{"formula": "YInF6", "sg": "Fm-3m", "xc": "ML-r2SCAN", "cohesive energy (E_coh) [eV atom⁻¹]": 5.04}
{"formula": "Pd16 Sb4 Sn1 Zn3", "sg": "P312", "xc": "ML-r2SCAN", "cohesive energy (E_coh) [eV atom⁻¹]": 3.88}
{"formula": "Cl2 I4 In2 Nb1", "sg": "P61", "xc": "ML-r2SCAN+rVV10", "cohesive energy (E_coh) [eV atom⁻¹]": 3.12}
{"formula": "Ca1 Cu5 In2", "sg": "Immm", "xc": "ML-r2SCAN", "cohesive energy (E_coh) [eV atom⁻¹]": 3.34}
{"formula": "Al2Cr3Fe18Cu", "sg": "Immm", "xc": "ML-r2SCAN", "cohesive energy (E_coh) [eV atom⁻¹]": 4.33}
{"formula": "Ge3 Ni4 Rb1", "sg": "P4/mmm", "xc": "ML-r2SCAN+rVV10", "cohesive energy (E_coh) [eV atom⁻¹]": 4.24}
{"formula": "Al6 N3 Na2 S6", "sg": "P-31m", "xc": "ML-r2SCAN", "cohesive energy (E_coh) [eV atom⁻¹]": 4.59}
{"formula": "Ni4 Pt1 V5", "sg": "P4/mmm", "xc": "ML-r2SCAN", "cohesive energy (E_coh) [eV atom⁻¹]": 5.00}
{"formula": "Ca1 N4 Sr1 Ti2", "sg": "P4mm", "xc": "ML-r2SCAN", "cohesive energy (E_coh) [eV atom⁻¹]": 5.65}
{"formula": "Ge3 Ni2 O8", "sg": "P-3", "xc": "ML-r2SCAN", "cohesive energy (E_coh) [eV atom⁻¹]": 4.96}
{"formula": "Au9 Co3 Cr5 Ge1 Tb6", "sg": "P-4m2", "xc": "ML-r2SCAN", "cohesive energy (E_coh) [eV atom⁻¹]": 4.28}
{"formula": "Cr4 Mn2 Pt1 S11", "sg": "P2/m", "xc": "ML-r2SCAN", "cohesive energy (E_coh) [eV atom⁻¹]": 4.12}
{"formula": "manganese(II) niobate", "sg": "C2/m", "xc": "ML-r2SCAN+rVV10", "cohesive energy (E_coh) [eV atom⁻¹]": 6.59}
{"formula": "Ba3La4Ag3Sb9", "sg": "I-42m", "xc": "ML-r2SCAN+rVV10", "cohesive energy (E_coh) [eV atom⁻¹]": 4.12}
{"formula": "Ge1 O4 S1", "sg": "C2", "xc": "ML-r2SCAN+rVV10", "cohesive energy (E_coh) [eV atom⁻¹]": 4.49}
{"formula": "YZn2SO6", "sg": "P21/c", "xc": "ML-r2SCAN", "cohesive energy (E_coh) [eV atom⁻¹]": 4.81}
{"formula": "Y2FeO4F", "sg": "I4/m", "xc": "ML-r2SCAN", "cohesive energy (E_coh) [eV atom⁻¹]": 6.42}
{"formula": "Ge1 N2 O1 Zn2", "sg": "P3m1", "xc": "ML-r2SCAN+rVV10", "cohesive energy (E_coh) [eV atom⁻¹]": 4.02}
{"formula": "Ga7 La1 O9 Se2", "sg": "P63", "xc": "ML-r2SCAN+rVV10", "cohesive energy (E_coh) [eV atom⁻¹]": 4.94}
{"formula": "MgZnCo3Sb20Rh5", "sg": "I41/a", "xc": "ML-r2SCAN", "cohesive energy (E_coh) [eV atom⁻¹]": 3.48}
{"formula": "Cu3 Ga1 Nb2", "sg": "R-3m", "xc": "ML-r2SCAN", "cohesive energy (E_coh) [eV atom⁻¹]": 4.70}
{"formula": "Ca1 Na2 P4 Ru4", "sg": "I4/mmm", "xc": "ML-r2SCAN", "cohesive energy (E_coh) [eV atom⁻¹]": 4.70}
{"formula": "MnNiIrGa", "sg": "I-4m2", "xc": "ML-r2SCAN", "cohesive energy (E_coh) [eV atom⁻¹]": 4.91}
{"formula": "Al10 Nb2 Ta5 V4", "sg": "P6/mmm", "xc": "ML-r2SCAN", "cohesive energy (E_coh) [eV atom⁻¹]": 5.47}